Estimated by a model fitted to DFT

When As migration by the vacancy mechanism in ZrO2 (space group P21/c) (monoclinic, on Zr's site, paired with a vacancy of Zr, charge -3) is calculated with ML-HSE, the migration barrier is 3.21 eV.
We ran estimated HSE on boron at the molybdenum position next to the chlorine interstitial in 2H-MoS$_{2}$ (space group P6$_{3}$/mmc) (remark: shallow levels aren't counted) and found that its (-2/-1) thermodynamic transition level above the valence band edge is 0.9 eV.
When a silicon vacancy defect next to the iron interstitial in beta-Si$_{3}$N$_{4}$ is calculated with ML-estimated HSE, the complex binding energy for (Vac$_{Si}$–Fe$_{i}$)$^{0}$ from Vac$_{Si}^{-1}$ + Fe$_{i}^{+1}$ (> 0 is attractive) is 4.67 eV.
When interstitial ruthenium (Ru$_{i}$) diffusion in 4H-SiC (charge state +3) is calculated with estimated HSE, the migration barrier is 3.1 eV.
We ran ML-estimated HSE on Mg on Si's site next to W on Si's site in HfSiO4 (space group I41/amd) (remark: shallow levels aren't counted) and found that its (-1/0) thermodynamic transition level above the valence band edge is 4.23 eV.
We ran estimated r²SCAN on Ag migration by the interstitial mechanism in Sc2O3 (space group Ia-3) (bixbyite, charge 0) and found that its migration barrier is 1.1 eV.
When niobium at the hafnium position next to phosphorus at the oxygen position in monoclinic HfO$_{2}$ (space group P2$_{1}$/c) is calculated with ML-HSE (remark: shallow levels aren't counted), the (+4/+6) thermodynamic transition level above the valence band edge is 1.63 eV.
When Ga on C's site next to interstitial H in C (space group Fd-3m) is calculated with estimated HSE (remark: shallow levels aren't counted), the (-2/-1) thermodynamic transition level above the valence band edge is 4.94 eV.
When arsenic at the silicon position next to zinc at the silicon position in quartz (SiO$_{2}$) (space group P3$_{2}$21) is calculated with ML-predicted HSE (remark: shallow levels aren't counted), the (-3/-1) thermodynamic transition level above the valence band edge is 6.29 eV.
When calcium at the lanthanum position next to an oxygen vacancy defect in hexagonal La$_{2}$O$_{3}$ is calculated with surrogate HSE, the complex binding energy for (Ca$_{La}$–Vac$_{O}$)$^{+1}$ from Ca$_{La}^{-1}$ + Vac$_{O}^{+2}$ (> 0 is attractive) is 0.52 eV.
We ran ML-estimated HSE on the beryllium interstitial next to the vanadium interstitial in zinc-blende BAs (remark: shallow levels aren't counted) and found that its (0/+1) thermodynamic transition level below the conduction band edge is 0.51 eV.
We ran ML-HSE on Cd on Zr's site next to a vacancy of Hf in HfZrO4 (space group Pc) (an ordered alloy) (remark: shallow levels aren't counted) and found that its (-3/-2) thermodynamic transition level above the valence band edge is 2.02 eV.
We ran ML-predicted HSE on molybdenum at the aluminum position next to titanium at the aluminum position in corundum (Al$_{2}$O$_{3}$) (remark: shallow levels aren't counted) and found that its (0/+1) thermodynamic transition level above the valence band edge is 4.23 eV.
When La on Ga's site next to Mo on Ga's site in β-Ga2O3 (space group C2/m) is calculated with ML-estimated HSE, the complex binding energy for (La$_{Ga}$–Mo$_{Ga}$)$^{+1}$ from La$_{Ga}^{0}$ + Mo$_{Ga}^{+1}$ (> 0 is attractive) is 0.11 eV.
When Zn on Ga's site next to interstitial Cl in wurtzite GaN (space group P63mc) is calculated with ML-HSE (remark: shallow levels aren't counted), the (0/+1) thermodynamic transition level below the conduction band edge is 3.18 eV.
We ran ML-estimated HSE on calcium at the boron position next to the hydrogen interstitial in hexagonal BN (remark: shallow levels aren't counted) and found that its (0/+1) thermodynamic transition level above the valence band edge is 0.82 eV.